formula  space group  case  functional  remark  result
F-43m AlSb(111)B on P63/mmc Hf2S(0001)  -  -  ML-r2SCAN+rVV10  this method failed a lab check  work of separation 2.99 J/m^2
phosphorus  R3̄m, No. 166  calcium dissolved at low concentration  ML-r2SCAN+rVV10  -  solution energy referenced to the solute's elemental chemical potential -0.78 eV
KGdAt3I7  P21  -  ML-HSE06  -  estimated VBM–CBM gap 2.19 eV
a-Al₀.₇Pr₀.₃O₁.₅/1L-WSe₂ insulator-semiconductor interface  -  -  ML-r2SCAN with hybrid band edges  a learned potential made the glass; this method failed a lab check; 4f levels left out  electron injection barrier 2.11 eV
Ca₀.₅Sr₀.₅ZrO₃–K₀.₅Ag₀.₅Ta₀.₂₅Sb₀.₇₅O₃ heterointerface (substrate: K₀.₅Na₀.₅NbO₃(001))  -  -  an ML model of a dielectric-dependent hybrid with spin–orbit coupling  this method failed a lab check  barrier height for electrons going from Sr₀.₅Ca₀.₅ZrO₃ to K₀.₅Ag₀.₅Ta₀.₂₅Sb₀.₇₅O₃ -2.89 eV
lanthanum aluminate  Pnma, No. 62  migration of the O vacancy, ion charge: -2, path: the easiest  ML-HSE06 on a learned potential's paths  -  migration energy barrier 0.45 eV
hexagonal Pd₂Si (101̄0) on cubic ZnFe₂O₄ (110)  -  -  ML-r2SCAN+rVV10 with HSE06 band edges  this method failed a lab check  Schottky barrier to the conduction band 0.96 eV
a-Ca₀.₉Sn₀.₁O₁.₁/1L-MoTe₂ insulator-semiconductor interface  -  -  ML-r2SCAN with hybrid band edges  a learned potential made the glass; this method failed a lab check  electron injection barrier 2.33 eV
TiAl₂–Si (110) interface, with Pt segregated at the interface  -  -  ML-r2SCAN with HSE06 band edges  this method failed a lab check  Schottky barrier to the conduction band 0.53 eV
In0.75Ga0.25As0.75Sb0.25/Al0.125Ga0.875Sb on AlP0.25Sb0.75(001)  -  -  ML-HSE06 with spin–orbit coupling  this method failed a lab check  barrier height for holes going from In₀.₇₅Ga₀.₂₅As₀.₇₅Sb₀.₂₅ to Al₀.₁₂₅Ga₀.₈₇₅Sb -0.36 eV
(100) GeTe₈V₄ surface  F4̄3m, No. 216  -  ML-r2SCAN+rVV10  -  E_vac − EF 4.86 eV
a-Te₆₈Sb₁₆Se₁₆  -  -  ML-r2SCAN+D3  a learned potential made the glass  estimated electronic gap not counting tail states 0.88 eV
Al₂Hf₃Mo  P3̄m1, No. 164  -  ML-r2SCAN  -  average linear thermal expansivity at T = 300 K 7.2 ppm/K
SrSi7N10  Pc  -  ML-HSE06  -  ε∞ 3.86
(201̄) Cs₂NaO₄V surface  C2, No. 5  from the bulk band edges  ML-HSE06  -  ionization potential 5.06 eV
Al₁₆Os₇Ti₆  Fm3̄m, No. 225  -  ML-r2SCAN  -  shear elastic modulus 78 GPa
Ni(001) on InTaO4(−111) (wolframite structure)  -  -  ML-r2SCAN+rVV10 with HSE06 band edges  -  Schottky barrier to the conduction band 2.01 eV
PtY on a-HfO₂, interfacial oxygen 2 nm⁻²  -  -  ML-r2SCAN  a learned potential made the glass  rigid work of separation 3.37 J/m^2
CaSi–AlN (0001̄) interface  -  -  ML-r2SCAN  -  specific interfacial energy 1.65 J/m^2
(010) Al₄Sr₃Zn surface  Pmmn, No. 59  -  ML-r2SCAN  -  meta-GGA (r2SCAN) adsorption energy for *O -1.99 eV
film of tetragonal HfSiS (001) on orthorhombic Li₂PdO₂ (001)  -  -  ML-r2SCAN+rVV10  this method failed a lab check  work of separation 0.47 J/m^2
K₄MnO₄  P1̄, No. 2  -  ML-TASK  -  estimated VBM–CBM gap 1.18 eV
a-Ge₃₅Te₃₅As₁₆Se₁₄  -  -  ML-r2SCAN+D3  a learned potential made the glass  per-atom formation energy 0.03 eV atom⁻¹
Ga₀.₆₈₇₅Al₀.₃₁₂₅As–In₀.₂₅Al₀.₀₆₂₅Ga₀.₆₈₇₅As heterointerface (substrate: InAs(110))  -  -  ML-HSE06 with spin–orbit coupling  this method failed a lab check  barrier height for electrons going from Al₀.₃₁₂₅Ga₀.₆₈₇₅As to In₀.₂₅Al₀.₀₆₂₅Ga₀.₆₈₇₅As -0.26 eV
Hf4CuBi2  I4/mcm  -  ML-r2SCAN  -  B0 96 GPa
K3NpO2F5  I41/amd  -  ML-HSE06  -  estimated VBM–CBM gap 3.81 eV
gallium arsenate  Imma, No. 74  -  ML-r2SCAN+U, with HSE06's ε∞  -  static dielectric constant 9.4
Mg₁₀O₃Ta₄  I4/mmm, No. 139  -  ML-r2SCAN+rVV10  -  estimated VBM–CBM gap 0.00 eV
As₄Be₂GeSi  I4̄, No. 82  Li on the Be site (Li_{Be}), under the most favorable growth conditions for the defect  ML-r2SCAN with HSE06 band edges  further charges may be stable  midgap formation energy 0.64 eV
(011̄1) lithium strontium germanate surface  P3₁21, No. 152  -  ML-r2SCAN  -  ionization potential 5.11 eV
(121) FeLuO₃ surface  Pnma, No. 62  -  ML-RPBE  -  hydrogen adsorption energy calculated with the RPBE functional -0.80 eV
CeNiO₃  Pnma, No. 62  -  ML-r2SCAN  -  average linear thermal expansivity at T = 300 K 9.1 ppm/K